## Cd2B9N9 (space group #10), (001) surface
ML-r²SCAN results
surface energy: 0.0 J/m²

## AgSr2NCl2 (space group #164)
ML-r²SCAN results
electronic permittivity by r2SCAN: 4.0

## GeHf (space group F-43m)
ML-r²SCAN results
static permittivity: 24

## C16H16Np (space group P21/c), (10-2) surface, from the bulk band edges
ML-r²SCAN results
ionization potential: 4.5 eV

## Ba3InRhO6 (space group #167)
ML-r²SCAN results
energy of formation: -2.3 eV per atom

## Ti3Nb4VGe4B4 (space group Immm), (101) surface
ML-r²SCAN results
work function: 4.2 eV

## K2UO4 (space group #139)
ML-r²SCAN results
bulk modulus: 62 GPa

## Sc2GeSe5 (space group #25)
ML-r2SCAN+rVV10 results
shear modulus: 21 GPa

## AlSb0.375As0.625/AlSb0.25As0.75 heterojunction, strained to InP (001)
ML-HSE06+SOC results
remark: this method failed a lab check
hole barrier from the first layer into the second: 0.1 eV

## crystalline PtVC2/a-HfO2 gate stack
ML-r²SCAN results
remark: a learned potential made the glass; this method failed a lab check
effective work function: 4.7 eV

## In0.8125Al0.125Ga0.0625As/In0.25Al0.75As0.8125Sb0.1875 on GaP(001)
ML-HSE06+SOC results
remark: this method failed a lab check
hole barrier from the first layer into the second: 0.2 eV

## Y2Ge2O7 (space group #227)
ML-r²SCAN results
mean lattice thermal conductivity with one isotope of each element at 300 K by the Boltzmann equation in r2SCAN: 8 W/(m K)

## Cu2RhAuO4 (space group Pmmm)
ML-r²SCAN results
resistivity at 300 K: 27 μΩ cm

## Zn(0001)/RuB2(110) interface
ML-r2SCAN+rVV10 results
remark: this method failed a lab check
work of separation: 2.0 J/m²

## ZnO(0001) covered by PtSn4
ML-r2SCAN with HSE06 band edges results
remark: this method failed a lab check
electron barrier: -0.1 eV

## HgTi(AsO4)2 (space group #12), (10-1) surface
ML-r2SCAN+rVV10 results
ionization potential: 8.2 eV

## Al0.625In0.375P/In0.3125Al0.6875As0.6875P0.3125 heterojunction, strained to GaP (001)
ML-HSE06+SOC results
remark: this method failed a lab check
electron barrier from the first layer into the second: 0.0 eV

## Mg2VO3 (space group #139), (118) surface, from the bulk band edges
ML-HSE results
ionization potential: 2.7 eV

## Fm-3m Pd(100) on P21/c Ba2Bi2O5(011)
ML-r2SCAN+rVV10 with HSE06 band edges results
remark: this method failed a lab check
electron barrier: 1.3 eV

## germanium-arsenic-selenium glass (8 at.% Ge, 21 at.% As and 71 at.% Se)
ML-HSE results
remark: a learned potential made the glass
predicted gap without tail states: 2.3 eV

## K2MoI4O14 (space group C2/c)
ML-r²SCAN results
static permittivity: 12

## amorphous Hf62P19S19
ML-r²SCAN results
remark: a learned potential made the glass
static dielectric constant: 18

## SrGeS2 (space group #123)
ML-r2SCAN+rVV10 results
bulk modulus: 60 GPa

## Ge2H3Cl (space group C2/m)
ML-HSE results
predicted band gap: 3.0 eV